Within ML-hybrid DFT (HSE06), a-As22Ge13Se42S23 (remark: a learned potential made the glass) is found to have an estimated gap without tail states of 2.51 eV.
Within ML-DFT (r2SCAN), the tetragonal MoTiSc (100) surface in P4/nmm is found to have a work function of 3.35 eV.
the tetragonal Sn3Ag9Y8La4 (110) surface in I4/mmm was studied in ML-DFT (r2SCAN), where its work function equals 3.34 eV.
Pnma MoO3(100) on F-43m SiGe(110) was studied in ML-r2SCAN+rVV10 (remark: this method failed a lab check), where its work of separation equals 1.33 J/m².
the tetragonal GaPtBaO (112) surface in P4/nmm was studied in ML-DFT (r2SCAN), where its work function equals 2.69 eV.
Within ML-r2SCAN+rVV10, BP(111)B covered by Co2MnSn(111), lattice match 2 (remark: this method failed a lab check) is found to have a work of separation of 4.29 J/m².
Within ML-r2SCAN+rVV10, rhombohedral AlCdSbSe in R3m is found to have a hole mass of 0.40 m_e.
amorphous 40GeO2-35SnO2-25ZnO (mol%) was studied in ML-DFT (r2SCAN) (remark: a learned potential made the glass), where its static dielectric constant equals 11.7.